Li3BN2 in P21/c, B vacancy | ML-HSE06 (remark: further charges may be stable) | (0/−) level relative to the valence band maximum: 3.0 eV
tetragonal strontium magnesium tin silicide Sr₂Mg₂SnSi in P4mm, missing Mg atom | ML-HSE06 (remark: further charges may be stable) | (0/−) level relative to the valence band maximum: 0.0 eV
monoclinic Y₂O₃ (yttrium(III) oxide) in C2/m, N atom occupying an O lattice site | ML-DD-RSH-CAM (remark: further charges may be stable) | (0/−) level relative to the valence band maximum: 3.0 eV
orthorhombic lithium platinum selenide Li₂PtSe₂ in Cmc2₁, Pt antisite on the Li site | ML-r2SCAN with HSE06 band edges (remark: further charges may be stable) | (0/−) level relative to the valence band maximum: 1.2 eV
monoclinic sodium calcium plutonium sulfide Na₂Ca₃PuS₆ in C2/m, missing Ca atom | ML-r2SCAN+rVV10 with HSE06 band edges (remark: further charges may be stable) | (0/−) level relative to the valence band maximum: 0.7 eV
AgHC2O2 in P21/c, B on C's site | ML-r2SCAN with HSE06 band edges (remark: further charges may be stable) | (0/−) level relative to the valence band maximum: 1.1 eV
Sr3Ca16Si4N18 in C2/c, Al on Si's site | ML-r2SCAN with HSE06 band edges (remark: further charges may be stable) | (0/−) level relative to the valence band maximum: 0.5 eV
monoclinic GaTaO₄ (gallium orthotantalate) in P2/c, W atom occupying a Ta lattice site | ML-r2SCAN with HSE06 band edges (remark: further charges may be stable) | (0/−) level relative to the valence band maximum: 4.4 eV
Ga2GeO5 in Cmcm, Be on Ga's site | ML-r2SCAN with HSE06 band edges (remark: further charges may be stable) | (0/−) level relative to the valence band maximum: 1.5 eV
trigonal strontium hafnium titanium oxide Sr₃HfTi₂O₉ in P3̄m1, Mg atom occupying a Sr lattice site | ML-r2SCAN with HSE06 band edges (remark: further charges may be stable) | (0/−) level relative to the valence band maximum: 3.9 eV
orthorhombic Ga₂S₃ (gallium sesquisulfide) in Imm2, Mn atom occupying a Ga lattice site | ML-HSE06 (remark: further charges may be stable) | (0/−) level relative to the valence band maximum: 0.5 eV
trigonal ordered Ge₀.₂₅Si₀.₇₅O₂ in P3₂21, Ru atom occupying a Ge lattice site | ML-r2SCAN with HSE06 band edges (remark: further charges may be stable) | (0/−) level relative to the valence band maximum: 5.0 eV
orthorhombic Ba₂TiO₄ (dibarium titanate) in Pbam, K atom occupying a Ba lattice site | ML-r2SCAN with HSE06 band edges (remark: further charges may be stable) | (0/−) level relative to the valence band maximum: 0.8 eV
hexagonal lithium magnesium ruthenium hydride LiMg₂RuH₇ in P6₃/mmc, Sc atom occupying a Mg lattice site | ML-HSE06 (remark: further charges may be stable) | (0/−) level relative to the valence band maximum: 4.4 eV
hexagonal Mg₃As₂ (trimagnesium diarsenide) in P6₃/mmc, Li atom occupying a Mg lattice site | ML-HSE06 (remark: further charges may be stable) | (0/−) level relative to the valence band maximum: 0.0 eV
orthorhombic rubidium palladium oxide Rb₃PdO₂ in Pnnm, missing Rb atom | ML-HSE06 (remark: further charges may be stable) | (0/−) level relative to the valence band maximum: 0.5 eV
monoclinic cesium lead copper sulfide CsPbCuS₂ in P2/c, Al atom occupying a Pb lattice site | ML-DD-RSH-CAM (remark: further charges may be stable) | (0/−) level relative to the valence band maximum: 1.9 eV
cubic zinc beryllium selenide Zn₃BeSe₄ in P4̄3m, Au atom occupying a Zn lattice site | ML-r2SCAN with HSE06 band edges (remark: further charges may be stable) | (0/−) level relative to the valence band maximum: 1.0 eV
monoclinic Bi₂Si₂O₇ in C2/m, Sn atom occupying a Bi lattice site | ML-HSE06 (remark: further charges may be stable) | (0/−) level relative to the valence band maximum: 2.0 eV
monoclinic Ag₆W₃O₈(TeO₃)₄ in C2/c, N atom occupying an O lattice site | ML-r2SCAN with HSE06 band edges (remark: further charges may be stable) | (0/−) level relative to the valence band maximum: 1.1 eV
zircon-type terbium orthophosphate, N atom occupying an O lattice site | ML-r2SCAN with HSE06 band edges (remark: further charges may be stable; 4f levels left out) | (0/−) level relative to the valence band maximum: 2.9 eV
orthorhombic BaCaMgAsP in Cmc2₁, Li atom occupying a Mg lattice site | ML-HSE06 (remark: further charges may be stable) | (0/−) level relative to the valence band maximum: 0.0 eV
orthorhombic Ba₂Y(CO₃)₂F₃ in Pbcn, Ti atom occupying a F lattice site | ML-r2SCAN with HSE06 band edges (remark: further charges may be stable) | (0/−) level relative to the valence band maximum: 4.7 eV
tetragonal yttrium silver sulfide YAgS₄ in P4/nbm, Ag self-interstitial | ML-r2SCAN with HSE06 band edges (remark: further charges may be stable) | (0/−) level relative to the valence band maximum: 1.4 eV
trigonal ordered Ge₀.₅Si₀.₅O₂ in P3₁21, Al atom occupying a Si lattice site | ML-DD-RSH-CAM (remark: further charges may be stable) | (0/−) level relative to the valence band maximum: 3.6 eV
tetragonal LiGa₃As₂Se₂ in P4̄m2, O atom occupying an As lattice site | ML-r2SCAN with HSE06 band edges (remark: further charges may be stable) | (0/−) level relative to the valence band maximum: 1.1 eV
monoclinic K₈Na₄MgAs₂P₄ in Pc, Si atom occupying a P lattice site | ML-DD-RSH-CAM (remark: further charges may be stable) | (0/−) level relative to the valence band maximum: 1.2 eV
cubic Sc₂Si₂O₇ (scandium pyrosilicate) in Fd3̄m, Ba atom occupying a Sc lattice site | ML-r2SCAN with HSE06 band edges (remark: further charges may be stable) | (0/−) level relative to the valence band maximum: 1.4 eV
In2Se9 in P-1, N on Se's site | ML-DD-RSH-CAM (remark: further charges may be stable) | (0/−) level relative to the valence band maximum: 1.1 eV
monoclinic CoO₂ (cobalt(IV) oxide) in C2/c, missing Co atom | ML-r2SCAN with HSE06 band edges (remark: further charges may be stable) | (0/−) level relative to the valence band maximum: 1.6 eV
Zn2GeSiP4 in I-4, Mn on Si's site | ML-DD-RSH-CAM (remark: further charges may be stable) | (0/−) level relative to the valence band maximum: 0.6 eV
rhombohedral Pr₂(GeN₂)₃ in R3̄c, missing N atom | ML-HSE06 (remark: further charges may be stable; 4f levels left out) | (0/−) level relative to the valence band maximum: 2.6 eV